Machine-learning estimates for materials that may not exist:

ML-r²SCAN+U run on Co₂O₁₂Si₄Ti [P1̄] finished: Debye characteristic temperature from the first moment of the phonon spectrum = 936 K
ML-r²SCAN+U run on Ca4ZnCr2CuO12 [P21/m] finished: Debye characteristic temperature from the first moment of the phonon spectrum = 665 K
ML-r2SCAN run on Ca₁₀Cr₃LaO₄ [C2/c] finished: Debye characteristic temperature from the first moment of the phonon spectrum = 371 K
ML-r2SCAN run on Mn₇V [P6̄m2] finished: Debye characteristic temperature from the first moment of the phonon spectrum = 350 K
ML-r2SCAN run on CaGe₂O₁₀Se₂ [Cm] finished: Debye characteristic temperature from the first moment of the phonon spectrum = 772 K
ML-r²SCAN+rVV10 run on Ba₂F₂Po [I4/mmm] finished: Debye characteristic temperature from the first moment of the phonon spectrum = 266 K
ML-r2SCAN run on Al₂In₃Lu₃O₁₂ [Ia3̄d] finished: Debye characteristic temperature from the first moment of the phonon spectrum = 690 K
ML-r²SCAN+U run on Nb2P5Rh3O22 [P21/c] finished: Debye characteristic temperature from the first moment of the phonon spectrum = 947 K
ML-r2SCAN run on MnNd₃RbS₇ [P6₃] finished: Debye characteristic temperature from the first moment of the phonon spectrum = 347 K
ML-r2SCAN run on LaCrSi2 [Cmcm] finished: Debye characteristic temperature from the first moment of the phonon spectrum = 403 K
ML-r²SCAN+rVV10 run on K6Li2NbAgSb2S12 [P-1] finished: Debye characteristic temperature from the first moment of the phonon spectrum = 350 K
ML-r2SCAN run on CaNaNbO₄ [Cmcm] finished: Debye characteristic temperature from the first moment of the phonon spectrum = 626 K
ML-r2SCAN run on BaGeNb₂ [Pmmn] finished: Debye characteristic temperature from the first moment of the phonon spectrum = 267 K
ML-r2SCAN run on B₂Ni [P6/mmm] finished: Debye characteristic temperature from the first moment of the phonon spectrum = 905 K
ML-r²SCAN+U run on B₂Ba₂MnO₆ [Cm] finished: Debye characteristic temperature from the first moment of the phonon spectrum = 843 K
ML-r2SCAN run on Ca₂MgO₆Rh [P2₁/c] finished: Debye characteristic temperature from the first moment of the phonon spectrum = 665 K
ML-r²SCAN+U run on CsFeS2O8 [P-3] finished: Debye characteristic temperature from the first moment of the phonon spectrum = 916 K
ML-r2SCAN run on Sr7Bi6Au9 [P63/m] finished: Debye characteristic temperature from the first moment of the phonon spectrum = 152 K
ML-r2SCAN run on VPd3 [I4/mmm] finished: Debye characteristic temperature from the first moment of the phonon spectrum = 293 K
ML-r2SCAN run on MoSBr [F-43m] finished: Debye characteristic temperature from the first moment of the phonon spectrum = 436 K
ML-r2SCAN run on B₄Se₇Sn [Pmn2₁] finished: Debye characteristic temperature from the first moment of the phonon spectrum = 559 K
ML-r²SCAN+rVV10 run on AlCl₃Rb₂ [Pnma] finished: Debye characteristic temperature from the first moment of the phonon spectrum = 260 K
ML-r²SCAN+rVV10 run on AsBrHg₃Se₄ [P6₃mc] finished: Debye characteristic temperature from the first moment of the phonon spectrum = 214 K
ML-r2SCAN run on Au8In2Sb [P-1] finished: Debye characteristic temperature from the first moment of the phonon spectrum = 154 K